crystal & space group & theory & remark & result \\
\hline
tetragonal Ba$_{3}$Dy$_{2}$Zn$_{2}$P$_{2}$O$_{5}$ & P4$_{2}$/mnm & ML-HSE06 hybrid DFT & 4f levels left out & predicted band gap 1.4 eV \\
cubic Ni$_{32}$Si$_{15}$Sb & Im$\bar{3}$m & ML-r²SCANh & - & formation energy -0.5 eV per atom \\